{"compound": "amorphous Al83Si10Sr7 oxynitride with 5% N", "method": "ML-r²SCAN with HSE06's shift", "remark": "a learned potential made the glass; this method failed a lab check", "estimated Tauc gap [eV]": 5.45}